ML estimates for materials that may not exist (not calculations).

ML-r2SCAN+rVV10 with HSE06 band edges run on ZnAs2(010) covered by TaP(101) (remark: this method failed a lab check) finished: n-type SBH = 0.5 eV
ML-r2SCAN run on Pr3PS2 (space group Immm, No. 71) finished: formation energy from the elements = -2.2 eV/atom
ML-r2SCAN run on NaCrP2S7 (space group C2, No. 5) finished: CBM effective mass = 5 m₀
ML-r2SCAN run on Ge3PbO8 (space group C2, No. 5) finished: static dielectric constant κ = 8
ML-HSE06 run on CdS (space group P3m1), Cd on S's site (remark: further charges may be stable) finished: transition level ε(0/−1) measured from the VBM = 2.5 eV
ML-HSE06 + SOC run on In0.125Al0.875As0.9375P0.0625/AlAs0.125P0.875 heterojunction, coherently strained to (110)-oriented GaAs (remark: this method failed a lab check) finished: conduction-band edge of AlAs0.125P0.875 above that of In0.125Al0.875As0.9375P0.0625 = -0.3 eV
ML-r2SCAN with hybrid band edges run on amorphous Zr0.9Nd0.1O1.42Sb0.35 on monolayer WS2 (remark: a learned potential made the glass; this method failed a lab check; 4f levels left out) finished: conduction-band edge of Zr0.9Nd0.1O1.42Sb0.35 above that of WS2 = 1.6 eV
ML-r2SCAN+rVV10 with HSE06 band edges run on Im-3m Mo(100) on Cc Cu2GeS3(010) (remark: this method failed a lab check) finished: n-type SBH = 0.5 eV
ML-r2SCAN+rVV10 run on Pd(111) on Ta-ended Ta2N(0001) (ε-Fe2N structure) (remark: this method failed a lab check) finished: separation work = 5.7 J m⁻²
ML-HSE06 + SOC run on In0.0625Ga0.9375P/In0.125Ga0.875As heterojunction, coherently strained to (110)-oriented GaP (remark: this method failed a lab check) finished: valence-band edge of In0.0625Ga0.9375P above that of In0.125Ga0.875As = -0.8 eV
ML-r2SCAN run on ZrCu6Bi (space group P-3m1, No. 164), Cu_Bi–Bi_Cu double antisite, charge: 0 finished: ΔE for site exchange of a nearby atom pair = 1.3 eV
ML-r2SCAN+rVV10 run on Sr3CdPdO6(01-12) slab (space group R-3c, No. 167), from the bulk band edges finished: E_vac − E_VBM = 4.0 eV
ML-HSE06 run on LaCrO4F (space group C2/m, No. 12) finished: predicted electronic band gap = 4.0 eV
ML-r2SCAN, quasi-harmonic to first order run on AgCl4As8 (space group P63/mmc, No. 194) finished: average linear CTE at room temperature (r2SCAN) = 21 10⁻⁶/K
ML-r2SCAN with HSE06's shift run on a-Nb0.47Ti0.37Ta0.16Ox (remark: a learned potential made the glass; this method failed a lab check) finished: predicted Tauc gap = 4.1 eV
ML-r2SCAN run on La4Si2O7Te3 (space group I41/amd, No. 141) finished: CBM effective mass = 4 m₀
ML-r2SCAN with HSE06's shift run on a-Si0.62Zr0.13Al0.14Nb0.11Ox (remark: a learned potential made the glass; this method failed a lab check) finished: predicted Tauc gap = 4.9 eV
ML-r2SCAN run on C9H16B10O(01-1) slab (space group P-1, No. 2) finished: surface energy γ = 0.0 J m⁻²
an ML model of the study of a defect (r2SCAN+rVV10, against HSE06's band edges, with one trapped carrier's self-interaction removed) run on Al5As3Se3 (space group Pmc21), Ge on As's site (remark: further charges may be stable) finished: defect formation energy E_f (E_F at midgap, most favorable chemical potentials) = 0.7 eV
ML-HSE06 with spin-orbit coupling where it matters, over all directions run on Sb4Ir2Pd6S15 (space group Imm2, No. 44) finished: CBM effective mass = 0.7 m₀
ML-r2SCAN+D4 run on Cu2MnI4 (space group I-42m, No. 121) finished: shear modulus = 9 GPa
ML-r2SCAN+rVV10 run on Sr2MnTaO6 (space group P21/c, No. 14) finished: predicted electronic band gap = 0.6 eV
ML-r2SCAN run on Bi2Os2Se7(100) slab (space group Fd-3m, No. 227) finished: surface energy γ = 0.4 J m⁻²
ML-r2SCAN with HSE06 band edges run on wurtz-stannite Li2CdSnS4, Sb atom occupying a Sn lattice site (remark: further charges may be stable) finished: transition level ε(+1/0) measured from the VBM = 2.0 eV